Estimates for ideal, clean interfaces

Crystal & Functional & Remark & Work of separation [J/m²] \\
\hline
fcc Cu(111) on a tetragonal SrO$_{2}$(001) substrate & ML-r²SCAN+rVV10 & this method failed a lab check: work of separation & 0.77 \\
Fm-3m Pb(100) on R-3c IrF3(10-14) & ML-r²SCAN+rVV10 & this method failed a lab check: work of separation & 2.44 \\
orthorhombic InBr(110) on a cubic Mg$_{2}$Ge(110) substrate & ML-r²SCAN+rVV10 & - & 1.06 \\
F-43m ZnTe(100) on P42/ncm AuBr(001) & ML-r²SCAN+rVV10 & - & 0.31 \\